Output of a DFT surrogate for materials that may not exist

film of VPd₃ on β-Ga₂O₃(100) | ML-DFT-r2SCAN | interface energy E_int 1.4 J/m²
BaNi (space group P63/mmc), (10-10) surface | ML-RPBE | RPBE adsorption energy of H -0.4 eV
face-centered cubic Au, Ir at infinite dilution | ML-DFT-r2SCAN | ΔH_sol (elemental solute reference) 1.3 eV
rhombohedral intermetallic Cs₁₀K₃Na₂Bi₅ (space group R3̄) | ML-r2SCAN+rVV10 | effective mass of holes 4 m0
amorphous Si37Al24La22Sr17 oxynitride with 38% N | ML-DFT-r2SCAN (remark: a learned potential made the glass) | low-frequency dielectric constant 13
hexagonal BaGe₁₀LaNi₆Y₄ (space group P6̄m2) | ML-DFT-r2SCAN | plasma frequency ω_p 3.2 eV
film of La on InAlAs₂(110) | ML-DFT-r2SCAN | interface energy E_int -3.3 J/m²
film of Y₃Au₂ on Ge(110) | ML-r2SCAN with HSE06 band edges (remark: this method failed a lab check) | n-type SBH 0.5 eV
PdCa7 (space group Fm-3m), (110) surface | ML-r2SCAN+rVV10 | specific surface energy 0.6 J/m²
Ca₅₂Hf₁₆P₃₂ glass | ML-DFT-r2SCAN (remark: a learned potential made the glass; the modulus is about 15% above a fully relaxed glass's) | modulus of elasticity in tension 43 GPa
HfSn7O16 (space group Immm) | ML-DFT-HSE06 | static dielectric constant ε_0 13
amorphous Sn34In9Ag6Si51 | ML-r2SCAN+rVV10 (remark: a learned potential made the glass) | mass density 5.2 g/cm^3
trigonal zinc indium selenide Zn₃In₂Se₆ (space group P3m1) | ML-r2SCAN and r2SCAN+rVV10 | static dielectric constant ε_0 13
CsRbGd2Te4 (space group P-6m2) | ML-TASK | predicted band gap 2.3 eV
Ge₀.₇₃Y₀.₂₇O₁.₈₆₅ glass | an ML model of a learned potential | mass density 4.0 g/cm^3
AgNi2Se3 (space group P-3m1), (0001) surface | an ML model of the study of adsorption in HSE06+D4 (starting from r2SCAN+rVV10's structures) | HSE06-D4 E_ad of S 0.6 eV
monoclinic CH₂ClF(100) surface (space group P2₁) | ML-r2SCAN+rVV10 | specific surface energy 0.1 J/m²
orthorhombic O₃Te (space group P2₁2₁2₁) | ML-DFT-HSE06 | predicted band gap 2.9 eV
Ni₂B(101)/TaON(100) | ML-r2SCAN+rVV10 with HSE06 band edges (remark: this method failed a lab check) | n-type SBH 0.4 eV
tetragonal intermetallic Ba₂PdAu₃Ga₄ (space group P4̄m2) | ML-DFT-r2SCAN | predicted band gap 0.0 eV
tetragonal magnesium tungsten oxide MgW₂O₆ (space group P4₂/mnm) | ML-DFT-r2SCAN | static dielectric constant ε_0 27
largely disordered WRh on top of amorphous ZrO₂, interfacial oxygen 2 nm⁻² | ML-DFT-r2SCAN (remark: a learned potential made the glass; this method failed a lab check) | eWF 4.3 eV
K in Ag at 650 K | ML-DFT-r2SCAN | Gibbs energy of GB segregation -0.8 eV
BaFe2Al2 (space group I4/mmm), (116) surface | ML-RPBE | ΔE_OH* (RPBE) -1.4 eV